Properties predicted by machine learning for real and hypothetical materials

| Crystal | Functional | Remark | n-type Schottky barrier [eV] |
|---|---|---|---|
| cubic Fe (100)/tetragonal ThOTe (001) interface | ML-r2SCAN+rVV10 with HSE06 band edges | this method failed a lab check | -0.22 |
| hexagonal TaB<sub>2</sub> (10-11)/rhombohedral CaGa<sub>2</sub>As<sub>2</sub> (10-14) interface | ML-r2SCAN+rVV10 with HSE06 band edges | this method failed a lab check | 0.80 |
| cubic Fe (111)/scheelite-type CaWO<sub>4</sub> (001) interface | ML-r2SCAN+rVV10 with HSE06 band edges | this method failed a lab check | 0.90 |
| cubic LaPt<sub>2</sub> (111)/cubic GaSb (110) interface, coincidence cell 2 | ML-r2SCAN+rVV10 with HSE06 band edges | this method failed a lab check | 0.53 |
| cubic Pd<sub>3</sub>Sn (111)/rhombohedral CuAlO<sub>2</sub> (01-12) interface | ML-r2SCAN+rVV10 with HSE06 band edges | this method failed a lab check | 1.78 |
| orthorhombic HfTe<sub>5</sub> (010)/bixbyite Dy<sub>2</sub>O<sub>3</sub> (110) interface | ML-r2SCAN+rVV10 with HSE06 band edges | this method failed a lab check; 4f levels left out | 3.60 |
| I4/mcm W2B(001) on Fm-3m NaCl(100), fit 2 | ML-r2SCAN+rVV10 with HSE06 band edges | this method failed a lab check | 1.73 |
| Fm-3m PrH2(110) on I-42m Cu2CdSnTe4(103) | ML-r2SCAN+rVV10 with HSE06 band edges | this method failed a lab check; 4f levels left out | 0.09 |
| monoclinic TaAs<sub>2</sub> (100)/trigonal BaMg<sub>2</sub>As<sub>2</sub> (0001) interface | ML-r2SCAN+rVV10 with HSE06 band edges | this method failed a lab check | 0.63 |
| cubic LaRu<sub>2</sub> (111)/rhombohedral Al<sub>2</sub>O<sub>3</sub> (0001) interface, coincidence cell 3 | ML-r2SCAN+rVV10 with HSE06 band edges | this method failed a lab check | 3.54 |
| hexagonal Ti<sub>2</sub>AlC (0001)/rhombohedral LaCuO<sub>2</sub> (01-12) interface | ML-r2SCAN+rVV10 with HSE06 band edges | this method failed a lab check | 1.12 |
| cubic LuRh<sub>2</sub> (100)/tetragonal WO<sub>3</sub> (001) interface | ML-r2SCAN+rVV10 with HSE06 band edges | this method failed a lab check | -0.88 |
| tetragonal CoPt (001)/zircon GdVO<sub>4</sub> (100) interface | ML-r2SCAN+rVV10 with HSE06 band edges | this method failed a lab check; 4f levels left out | 0.55 |
| Fm-3m Pt(111) on F-43m AlSb(110) | ML-r2SCAN+rVV10 with HSE06 band edges | this method failed a lab check | 0.87 |
| tetragonal YSi<sub>2</sub> (001)/PbFCl-type LaSF (001) interface | ML-r2SCAN+rVV10 with HSE06 band edges | this method failed a lab check | -0.06 |
| NaCl-type TbAs (100)/tetragonal Bi<sub>2</sub>O<sub>2</sub>Te (103) interface | ML-r2SCAN+rVV10 with HSE06 band edges | this method failed a lab check; 4f levels left out | -0.37 |
| cubic Nb<sub>3</sub>Pt (110)/cubic KHgF<sub>3</sub> (110) interface | ML-r2SCAN+rVV10 with HSE06 band edges | this method failed a lab check | 0.01 |
| Pm-3m ScAl3(100) on P63/mmc SrCuAs(10-10) | ML-r2SCAN+rVV10 with HSE06 band edges | this method failed a lab check | 0.57 |
| cubic HoTe (100)/monoclinic Ga<sub>2</sub>O<sub>3</sub> (100) interface | ML-r2SCAN+rVV10 with HSE06 band edges | this method failed a lab check; 4f levels left out | -0.10 |
| tetragonal TaRu (101)/cubic C (100) interface | ML-r2SCAN+rVV10 with HSE06 band edges | this method failed a lab check | 4.31 |
| Pnma PtGe(001) on Fm-3m PbTe(111) | ML-r2SCAN+rVV10 with HSE06 band edges | this method failed a lab check | -0.12 |
| hexagonal Sc<sub>5</sub>Si<sub>3</sub> (10-10)/rhombohedral perovskite CsGeI<sub>3</sub> (11-20) interface | ML-r2SCAN+rVV10 with HSE06 band edges | this method failed a lab check | 0.73 |
| hexagonal Cr<sub>2</sub>AlC (0001)/orthorhombic inverse perovskite Sr<sub>3</sub>SiO (100) interface | ML-r2SCAN+rVV10 with HSE06 band edges | this method failed a lab check | 0.79 |
| TiSi<sub>2</sub> (010) [Cmcm]/tetragonal Si<sub>3</sub>Ge (110) [diamond structure (100)] interface | ML-r2SCAN+rVV10 with HSE06 band edges | this method failed a lab check | 0.44 |
| tetragonal CuAl<sub>2</sub> (110)/rhombohedral Ca<sub>2</sub>AsI (10-14) interface | ML-r2SCAN+rVV10 with HSE06 band edges | this method failed a lab check | 0.90 |
| orthorhombic LaRh (001)/wurtzite-derived Zn<sub>2</sub>PN<sub>3</sub> (100) interface | ML-r2SCAN+rVV10 with HSE06 band edges | this method failed a lab check | 2.14 |
| Fm-3m Au(100) on I41/a CaWO4(001) | ML-r2SCAN+rVV10 with HSE06 band edges | this method failed a lab check | 1.59 |
| hexagonal AlB<sub>2</sub> (0001)/tetragonal CuBSe<sub>2</sub> (101) interface | ML-r2SCAN+rVV10 with HSE06 band edges | this method failed a lab check | 1.74 |
| cubic Fe (100)/orthorhombic Sr<sub>2</sub>PdO<sub>3</sub> (101) interface | ML-r2SCAN+rVV10 with HSE06 band edges | this method failed a lab check | 0.42 |
| orthorhombic RuB<sub>2</sub> (110)/3R-CuCrO<sub>2</sub> (11-20) interface, coincidence cell 3 | ML-r2SCAN+rVV10 with HSE06 band edges | this method failed a lab check | 1.74 |
| β-DyH<sub>2</sub> (111)/orthorhombic GeS (100) interface | ML-r2SCAN+rVV10 with HSE06 band edges | this method failed a lab check; 4f levels left out | 0.32 |
| hexagonal ScTe (10-11)/trigonal CaCd<sub>2</sub>Sb<sub>2</sub> (0001) interface | ML-r2SCAN+rVV10 with HSE06 band edges | this method failed a lab check | 0.25 |